Machine-learning estimates, not calculations

1. beta-Ga2O3 [C2/m], first-neighbour pair formed by F at an interstitial site and the O_i defect: estimated HSE06 binding energy of the -3 complex 0.05 eV
2. sapphire (Al2O3), Y substituting for Al as a nearest neighbour of Fe on the Al sublattice: ML-predicted HSE06 binding energy of the pair in charge state -1 0.23 eV
3. InGaZnO4 [P2/m], Sn_Zn-Zn_Ga complex, an ordered alloy: ML-predicted HSE06 stabilization energy of the pair in Sn_Zn(+2) + Zn_Ga(-1) → Sn_Zn–Zn_Ga(+1) 0.81 eV
4. HfO2 [Pca21], complex of substitutional Ca on the Hf site and Lu substituting for Hf at nearest-neighbour separation: surrogate HSE06 binding energy at E_F = the host's own trapped hole's level 0.87 eV
5. c-Si, Be_Si-Si_i pair: surrogate HSE06 equilibrium binding energy at the conduction band's bottom 1.86 eV
6. wurtzite BeO, complex of a lithium atom occupying a beryllium site and a carbon atom at an interstitial site: ML-HSE06 binding energy of the +3 complex 3.29 eV
7. zinc-blende InP, Ti on In's site next to interstitial O: surrogate HSE06 energy gain upon Ti_In(+1) + O_i(0) → Ti_In–O_i(+1) 0.42 eV
8. bixbyite In2O3 [Ia-3], P on the O sublattice immediately neighbouring the Be_In substitutional defect: surrogate HSE06 binding energy (attraction positive) for Be_In(-1) + P_O(+5) → Be_In–P_O(+4) 3.82 eV